{"compound": "a-La0.6Si0.4O1.7–Si interface", "method": "ML-r²SCAN with hybrid band edges", "remark": "a learned potential made the glass; this method failed a lab check", "conduction-band offset ΔEc (insulator minus the semiconductor) [eV]": 2.37}
{"compound": "amorphous Tb0.9Sr0.1O1.45 on GaN", "method": "ML-r²SCAN with hybrid band edges", "remark": "a learned potential made the glass; this method failed a lab check; 4f levels left out", "conduction-band offset ΔEc (insulator minus the semiconductor) [eV]": 1.32}
{"compound": "a-Hf0.6B0.4O1.8–Ge interface", "method": "ML-r²SCAN with hybrid band edges", "remark": "a learned potential made the glass; this method failed a lab check", "conduction-band offset ΔEc (insulator minus the semiconductor) [eV]": 3.16}
{"compound": "a-CaO–4H-SiC interface", "method": "ML-r²SCAN with hybrid band edges", "remark": "a learned potential made the glass; this method failed a lab check", "conduction-band offset ΔEc (insulator minus the semiconductor) [eV]": -0.60}